| formula | symmetry | theory | vibrational free energy (50 K) [meV/atom] |
|---|---|---|---|
| AgCuSbS4 | I-4, #82 | ML-r2SCAN meta-GGA | 32.8 |
| NiScAlS4 | Cm, #8 | ML-r2SCAN meta-GGA | 45.2 |
| CsZnP | P63/mmc, #194 | ML-r2SCAN meta-GGA | 25.7 |
| HfCuSn2WSe7 | R3m, #160 | ML-r2SCAN meta-GGA | 23.7 |
| Mg7Be16N15 | C2/m | ML-r2SCAN meta-GGA | 102.8 |
| Mg3Se2S | Immm, #71 | ML-r2SCAN meta-GGA | 34.2 |
| CuRu(PO4)2 | C2/m, #12 | ML-r2SCAN meta-GGA | 89.8 |
| K2ZrS3 | C2/m | ML-r2SCAN meta-GGA | 32.4 |
| Ca2Sc20Ti3N25 | C2/m, #12 | ML-r2SCAN meta-GGA | 70.0 |
| CaPt(BO3)2 | R-3, #148 | ML-r2SCAN meta-GGA | 101.0 |
| K12MnZn4Cu3O24 | Cc | ML-r2SCAN+U | 54.0 |
| TiCrAs | P-62m, #189 | ML-r2SCAN meta-GGA | 37.9 |
| Ni2Fe3CrO8 | R-3m, #166 | ML-r2SCAN+U | 68.6 |
| HfB | Pm-3m, #221 | ML-r2SCAN meta-GGA | 60.5 |
| KTi8CoNi4O20 | P-3m1, #164 | ML-r2SCAN+U | 67.7 |
| K5Ca2Pb3Cl15 | Pnma | ML-r2SCAN+rVV10 | 21.5 |
| RbLi6(YO3)2F | P21, #4 | ML-r2SCAN meta-GGA | 65.7 |
| NaGaTe2 | I-42d, #122 | ML-r2SCAN+rVV10 | 21.1 |
| Ta4CN | C2/m | ML-r2SCAN meta-GGA | 54.6 |
| NiPdO3 | R3c, #161 | ML-r2SCAN meta-GGA | 71.3 |
| Li2BaW2O8 | P21/c, #14 | ML-r2SCAN meta-GGA | 69.6 |
| Sr2Mg2Ta2O9 | Cc, #9 | ML-r2SCAN meta-GGA | 64.1 |
| PTeI | P3m1, #156 | ML-r2SCAN+rVV10 | 22.7 |
| Ce | P63/mmc, #194 | ML-r2SCAN meta-GGA | 13.5 |